crystal  symmetry  method  remark  top zone-centre optical mode [cm^-1]
monoclinic Ba2ZnF6  P21/c  ML-r²SCAN  without LO-TO splitting  452
Cs2GeF6  P63mc  ML-r²SCAN  without LO-TO splitting  618
monoclinic Al4SnSe3O  P21  ML-r²SCAN+rVV10  without LO-TO splitting  651
Sr4N2F5  Immm  ML-r²SCAN  without LO-TO splitting  1201
rhombohedral La2GdIn9O18  R3  ML-r²SCAN+U  without LO-TO splitting  629
Al6Bi4P4O25  Cmm2  ML-HSE06  without LO-TO splitting  1113
tetragonal CdSiTe3  I-42d  ML-r²SCANh  without LO-TO splitting  380
cubic Ga2Ir  Fd-3m  ML-r²SCAN  without LO-TO splitting  262
monoclinic SrYScS4  P2/m  ML-r²SCAN+rVV10  without LO-TO splitting  337
Tm2V2O7 pyrochlore  -  ML-r²SCAN+U  without LO-TO splitting  770
cubic CoIn(BO3)2  Pm-3  ML-r²SCAN+U  without LO-TO splitting  1282
rhombohedral NiMn2TiO6  R3  ML-r²SCAN+U  without LO-TO splitting  642
tetragonal TmAgTe2  -  ML-r²SCAN+rVV10  without LO-TO splitting  153
tetragonal BaZrN2  I41/amd  ML-HSEsol  without LO-TO splitting  672
rhombohedral Rb4YSc3S8  R-3m  ML-r²SCANh  without LO-TO splitting  340
orthorhombic Cs2RbInP2  Ibam  ML-HSE06  without LO-TO splitting  268
orthorhombic SmSiO3  Pnma  ML-r²SCAN+U  without LO-TO splitting  880
Fr2NaGaF6  R-3m  ML-r²SCAN  without LO-TO splitting  510
cubic Sc3Ti6Al2TlSe12  F-43m  ML-r²SCAN  without LO-TO splitting  364
Ca2CdTeSe2  Cmc21  ML-B3LYP  without LO-TO splitting  227
monoclinic Er2SnO5  C2/c  ML-HSE06  without LO-TO splitting  728
cubic Rb3ScF6 (rubidium hexafluoroscandate)  Fm-3m  ML-r²SCAN  without LO-TO splitting  544
monoclinic Cd5Si2O8F2  P21/c  ML-r²SCAN  without LO-TO splitting  987
cubic TlGe3VO9  P213  ML-r²SCAN  without LO-TO splitting  971
orthorhombic Cs2BeS2  Cmmm  ML-r²SCAN+rVV10  without LO-TO splitting  981
rhombohedral Sr6Mn5O15  R32  ML-r²SCAN+U  without LO-TO splitting  719
monoclinic CuCrAs2S6  P21/c  ML-r²SCAN+rVV10  without LO-TO splitting  409
monoclinic Cd2P3Cl  C2/c  ML-r²SCAN  without LO-TO splitting  463
monoclinic Mg3Ti6Zn4O19  Cm  ML-r²SCAN  without LO-TO splitting  756
double perovskite Ba2LuSbO6  -  ML-r²SCANh  without LO-TO splitting  779
monoclinic Ba2Cu(AsO4)2  C2/m  ML-r²SCAN  without LO-TO splitting  883
orthorhombic NaVO3 (sodium vanadium trioxide)  Pna21  ML-r²SCAN  without LO-TO splitting  1019